According to ML-r2SCAN+rVV10, Ca<sub>6</sub>Sb<sub>3</sub>P (space group P2<sub>1</sub>/c) (temperature: 300) has a mean lattice thermal conductivity with one isotope of each element at 300 K by the Boltzmann equation in r2SCAN of 0.85 W/(m K). At the ML-DFT-r2SCAN level, a dilute Cu dopant in face-centered cubic aluminium shows a heat of solution from its element of -0.09 eV. At the ML-DD-RSH-CAM level, Ga on Ti's site in Ba2TiS4 (space group Pnma) (remark: further charges may be stable) shows a transition level above valence band (0/-1) of 0.99 eV. At the ML-DFT-r2SCAN level, the H-terminated diamond (111)/WNi<sub>4</sub> interface shows an interface energy of 1.44 J/m².